Q: What does ML-DFT-r2SCAN give for tetragonal Ru3AlSi2 (space group #123)?
A: The formation energy is -0.7 eV per atom.

Task: estimate the ML-DFT-r2SCAN result for the (131) monoclinic Mg2Sn7 surface (space group #12).
Answer: surface energy 0.4 J/m²

Task: estimate the ML-r²SCAN+rVV10 with HSE06 band edges result for the Mo3Ga(111) [Pm-3n]/GeSe(100) [Pnma] interface (remark: this method failed a lab check).
Answer: electron barrier 0.4 eV

Task: estimate the ML-DFT-r2SCAN result for tetragonal RuGe2O6 (space group #136).
Answer: formation energy -1.6 eV per atom

Q: What does ML-DFT-r2SCAN give for a neutral La vacancy in La2OsC (space group P4/mbm) (La-rich)?
A: The formation energy is 2.6 eV.

Q: What does ML-r²SCAN+rVV10 give for the (010) monoclinic CdAlSiAs3 surface (space group #8)?
A: The ionization potential is 5.3 eV.

Task: estimate the ML-DFT-r2SCAN result for Zr2ScB6 (space group Pnnm).
Answer: shear modulus 214 GPa

Task: estimate the ML-DFT-r2SCAN result for monoclinic Mn5C2 (space group #15).
Answer: resistivity at 300 K 122 μΩ cm

Q: What does ML-r²SCAN+rVV10 give for monoclinic Hg3HfSe2Cl6 (space group #14) (remark: without LO-TO splitting)?
A: The highest zone-center phonon frequency is 317 cm⁻¹.

Task: estimate the ML-DFT-r2SCAN result for the (001) surface of Ca8N5 (space group P-4m2).
Answer: adsorption energy of F by r2SCAN -3.2 eV

Q: What does ML-DFT-r2SCAN give for Ba5Tm8Mg4O21 (space group I4/m)?
A: The electronic permittivity is 3.9.

Q: What does ML-RPBE give for the (010) monoclinic Bi4O5Se surface (space group #8)?
A: The adsorption energy of Cl by RPBE is -0.2 eV.

Task: estimate the ML-DFT-r2SCAN result for a neutral fluorine vacancy defect (Va_F) in monoclinic SrVF5 (space group #15) (μ_F at the F-rich limit).
Answer: formation energy 5.5 eV

Q: What does ML-DFT-r2SCAN give for tetragonal Zr4O7 (space group #84)?
A: The electronic permittivity by r2SCAN is 7.3.

Task: estimate the ML-DFT-HSE06 result for monoclinic CsK(NH2)2 (space group #6).
Answer: estimated band gap 3.3 eV

Task: estimate the ML-r²SCAN+rVV10 result for HfWNaYOxNy glass (Hf:W:Na:Y = 44:32:18:6, O:N = 54:46) (remark: a learned potential made the glass).
Answer: Young's modulus 110 GPa